Predictions of a model fitted to DFT for known or invented materials (not first-principles results):

Calculations on the junction between In0.5Al0.5As0.125Sb0.875 and In0.8125Ga0.1875As0.5625P0.4375, (001) orientation, at the in-plane lattice constant of InP with ML-HSE06+SOC (remark: this method failed a lab check) yield a hole barrier from the first layer into the second of 0.88 eV.

With ML-HSE06+SOC, we obtain for the junction between ZnCdSe (Zn fraction 0.6875) and ZnMgSe (Zn fraction 0.0625), (110) orientation, at the in-plane lattice constant of InP (remark: this method failed a lab check) a hole barrier from the first layer into the second of 0.83 eV.

Calculations on the junction between In0.6875Ga0.3125As0.875Sb0.125 and GaAsSb (Sb fraction 0.8125), (001) orientation, at the in-plane lattice constant of InAs0.1875P0.8125 with ML-HSE06+SOC (remark: this method failed a lab check) yield a hole barrier from the first layer into the second of -0.43 eV.

With ML-HSE06+SOC, we obtain for In0.8125Ga0.1875As/GaP0.5Sb0.5 on GaAs(001) (remark: this method failed a lab check) a hole barrier from the first layer into the second of -0.10 eV.